Cr3Ir on amorphous SiO2 / ML-r²SCAN (remark: a learned potential made the glass) / unrelaxed Wad 1.39 J/m^2
indium(III) antimonide (space group P6₃mc), C_Sb, in the growth limit that most favours this defect / ML-r²SCAN+rVV10 with HSE06 band edges (remark: further charges may be stable) / midgap formation energy 2.80 eV
K(110) on BN(110) (zinc blende structure) / ML-r²SCAN+rVV10 with HSE06 band edges / n-type barrier height 1.11 eV
InMn₂AgTe₄ (space group I4̄2m) / ML-r²SCAN+rVV10 / bulk modulus B0 43.4 GPa
1L BiOCl supported on Sb(0001) / ML-r²SCAN+rVV10 / work per unit area to rigidly separate the interface 0.24 J/m^2
LuLiO₂ (space group R3̄m) / ML-HSE06 / predicted VBM–CBM gap 5.92 eV
Hf(0001)/rhombohedral LaAlO₃(101̄4) interface / ML-r²SCAN+rVV10 with HSE06 band edges (remark: this method failed a lab check) / n-type barrier height 0.79 eV
Sc₅Cu₈Cd₂Rb₅O₂₀ (space group I4̄) / ML-r²SCAN+rVV10, without spin-orbit coupling, averaged at 300 K, over all directions / avg. mh* 2.15 m_e
TiN(001) on a MoSi₂(110) substrate / ML-r²SCAN+rVV10 (remark: this method failed a lab check) / separation work 2.06 J/m^2
SrTiO₃(100)/Si(100), fit 2 / ML-r²SCAN+rVV10 with HSE06 band edges / valence band step from Si to SrTiO₃ -2.59 eV
Ni₂MgH₂ (space group P4/m) / ML-r²SCAN / heat of formation -0.15 eV per atom
junction between Mg₀.₆₈₇₅Hg₀.₃₁₂₅Se and In₀.₁₂₅Al₀.₆₂₅Ga₀.₂₅As₀.₄₃₇₅Sb₀.₅₆₂₅ (substrate: InAs(110)) / ML-HSE06 + SOC (remark: this method failed a lab check) / valence band step from In₀.₁₂₅Al₀.₆₂₅Ga₀.₂₅As₀.₄₃₇₅Sb₀.₅₆₂₅ to Hg₀.₃₁₂₅Mg₀.₆₈₇₅Se -1.33 eV